Formula, Theory, Remark, Elastic modulus (E) [GPa]
amorphous Hf15.3Ta8.6Si8O68.1, ML-r2SCAN+rVV10, a learned potential made the glass, 102
amorphous W72Al20B8, ML-DFT (r2SCAN), a learned potential made the glass; the modulus is about 15% above a fully relaxed glass's, 218
amorphous Ta61Lu35Al4 oxide, ML-r2SCAN+rVV10, a learned potential made the glass, 101
amorphous Nb23.1Hf6.3Ba2.2O59.4N8.9, ML-r2SCAN+rVV10, a learned potential made the glass, 94
amorphous Ta72K28 oxide, ML-r2SCAN+rVV10, a learned potential made the glass, 63
amorphous Hf67Nb23Al10 oxide, ML-r2SCAN+rVV10, a learned potential made the glass, 133
"amorphous AlH (atomic ratio Al:H = 73:27, mass density 1.776 g cm⁻³)", ML-r2SCAN+rVV10, a learned potential made the glass, 63
amorphous C60H40 at 1.914 g/cm³, ML-r2SCAN+rVV10, a learned potential made the glass, 146
amorphous In23.2Sn8Zn7.6Ga1.2O60.1, ML-r2SCAN+rVV10, a learned potential made the glass, 110
amorphous Si31.7Ba2.4O65.9, ML-r2SCAN+rVV10, a learned potential made the glass, 63
amorphous Mg60La40 oxide, ML-r2SCAN+rVV10, a learned potential made the glass, 96
amorphous Si52Ni37La11 oxynitride with 35% N, ML-r2SCAN+rVV10, a learned potential made the glass, 110
non-crystalline 66.7SiO2-30La2O3-3.3B2O3 (mol%), ML-r2SCAN+rVV10, a learned potential made the glass, 74
CoZrB glass (atomic ratio Co:Zr:B = 81:10:9), ML-DFT (r2SCAN), a learned potential made the glass; the modulus is about 15% above a fully relaxed glass's, 149
InAgSi glass (atomic ratio In:Ag:Si = 53:14:33), ML-r2SCAN+rVV10, a learned potential made the glass, 53
amorphous Sn15.5La12.8W5.4O66.3, ML-r2SCAN+rVV10, a learned potential made the glass, 88